Y(HCO2)3 (yttrium triformate) (space group R3m); ML-HSE06; ion-clamped dielectric constant 2.8
Sr4CoTaO8 (space group Cmmm); ML-r2SCAN+U and HSE06; ion-clamped dielectric constant 4.2
SiSeO (space group Ima2); ML-HSE06; ion-clamped dielectric constant 3.4
Al2SiO5 (space group Pnnm); ML-r2SCAN; clamped-ion permittivity ε∞ computed with the r2SCAN functional 2.6
Ca3CdGa4O10 (space group Pca2_1); ML-HSE06; ion-clamped dielectric constant 3.3
Cs6Zr4GeO13 (space group P2_1); ML-r2SCAN; ion-clamped dielectric constant 3.2
BiAu3O6 (space group C2/m); ML-r2SCAN; ion-clamped dielectric constant 8
ZnBe7O8 (space group P3m1); ML-r2SCAN0; ion-clamped dielectric constant 2.9
Sr4CuMgW2O12 (space group P4/m); ML-HSE06; ion-clamped dielectric constant 4.2
Sm3GaS6 (space group Pnnm); ML-r2SCAN and r2SCAN+rVV10; ion-clamped dielectric constant 7.3
Ca2CrO4Cl (space group Pbcm); ML-r2SCAN+U and HSE06; ion-clamped dielectric constant 3.3
Sc2Zr2O7 (space group Fd-3m); ML-r2SCAN; clamped-ion permittivity ε∞ computed with the r2SCAN functional 4.9
MnP2O6 (manganese(II) metaphosphate) (space group C2/c); ML-HSE06; ion-clamped dielectric constant 2.6
BaAgGaF6 (space group P312); ML-HSE06; ion-clamped dielectric constant 2.1
CsRh3F10 (space group Fm-3m); ML-r2SCAN; ion-clamped dielectric constant 3.4
Ba2SnSe2S2 (space group P2_1/m); ML-r2SCAN and r2SCAN+rVV10; ion-clamped dielectric constant 5.2
Sb3As2PS12 (space group Ibca); ML-HSE06; ion-clamped dielectric constant 6.4
Cu2SiSeS2 (space group Imm2); ML-r2SCAN; ion-clamped dielectric constant 9
MgZrN2 (space group P3m1); ML-r2SCANh; ion-clamped dielectric constant 6.2
Li2SrSnTe4 (space group I-42m); ML-r2SCAN; clamped-ion permittivity ε∞ computed with the r2SCAN functional 7.1
LaCu2O4 (space group I4_1/a); ML-r2SCAN; ion-clamped dielectric constant 7.7
Ba2Hg(LaO3)2 (space group Pnnm); ML-r2SCAN0; ion-clamped dielectric constant 3.6
MoO(PO4) (space group P4/n); ML-r2SCAN and r2SCAN+rVV10; ion-clamped dielectric constant 3.9
Cs3MgF5 (space group P4/mmm); ML-HSE06; ion-clamped dielectric constant 2.2